monoclinic GaTaO4 (gallium tantalate) (#13), W dopant on a Ta site / ML-DD-RSH-CAM (remark: further charges may be stable) / (+/0) CTL above the VBM: 4.2 eV
VSi2/O-terminated diamond(100) / ML-r2SCAN with HSE06 band edges (remark: this method failed a lab check) / n-type SBH: 3.1 eV
NaF(001) (rock salt type) with a Ta(110) overlayer / ML-r2SCAN+rVV10 with HSE06 band edges / n-type SBH: 2.3 eV
melt-quenched amorphous (Ta2O5)0.537(SiO2)0.347(Bi2O3)0.116 / ML-r2SCAN with HSE06's shift (remark: a learned potential made the glass; this method failed a lab check) / estimated optical gap E_opt from Tauc extrapolation: 4.6 eV
melt-quenched amorphous (HfO2)0.597(PbO)0.356(Al2O3)0.047 / ML-r2SCAN+rVV10 (remark: a learned potential made the glass) / material density: 8.6 g/cm³
a-Ni39Y33Al22Ta6 (at.%) / ML-r2SCAN (remark: a learned potential made the glass; the modulus is about 15% above a fully relaxed glass's) / Young's modulus E: 74 GPa
Ca4O(AsO4)2 (P21), (001) surface, from the bulk band edges / ML-r2SCAN / E_vac − E_VBM: 5.7 eV
GaRu/amorphous SiO2 interface / ML-r2SCAN (remark: a learned potential made the glass) / work of separation with slabs frozen at the interface geometry: 0.2 J m⁻²
monoclinic Rb2Nb3F9 (#12), (11-1) face, from the bulk band edges / ML-r2SCAN / E_vac − E_VBM: 3.9 eV
trigonal Cs3Cr2Br3Cl6 (#164) / ML-HSE06 / estimated band gap: 3.4 eV
tetragonal Sr2YScSe5 (#75) / ML-r2SCAN / directionally averaged lattice thermal conductivity κl at 300 K for a monoisotopic composition (Peierls–Boltzmann equation, r2SCAN): 1.6 W/m-K
TiBi4Te2Pt2 (P-3m1), Te migration by the interstitial mechanism, path: the easiest / ML-r2SCAN on a learned potential's paths / migration barrier Em: 0.4 eV